compound, space group, theory, remark, result
Ce2PuO4Te, "P4/mmm, no. 123", ML-r²SCAN+U, -, bulk elastic modulus 98 GPa
Cr3SeI4Cl3, "P3m1, no. 156", ML-r²SCAN+U+rVV10, -, formation energy from the elements -0.88 eV per atom
a-(SiO2)0.742(La2O3)0.226(Al2O3)0.031, -, an ML model of a learned potential, -, ρ_mass 3.89 g/cm3
BiGaSe3, "R3m, no. 160", ML-vdW-DF3-opt2, -, formation energy from the elements -0.40 eV per atom
Hf2TiO5, "I-42m, no. 121", ML-DFT (r2SCAN), -, effective hole mass 3.5 m₀
ZrH on diamond(111), -, ML-r²SCAN with HSE06 band edges, this method failed a lab check, barrier height ΦBn 4.24 eV
Cr13BMo3Pt2, "P-62m, no. 189", ML-DFT (r2SCAN), -, plasma frequency ωp 1.89 eV
P21/m HfSe3(101) on I4/mcm RbN3(001), -, ML-r²SCAN+rVV10 with HSE06 band edges, -, valence-band offset (HfSe3 minus RbN3) 1.74 eV